Surrogate-model predictions

At the ML-HSE06 level, the 1NN complex of a single Mn atom replacing Hf with Mg on the Hf sublattice in HfO2 in Pca21 shows a complex binding energy, Mg_Hf(-2) + Mn_Hf(-1) → Mg_Hf–Mn_Hf(-3) of -0.13 eV.
At the estimated r2SCAN level, W on the C site paired with a C vacancy, q = +1 in SiC (3C) shows an activation energy for migration of 5.14 eV.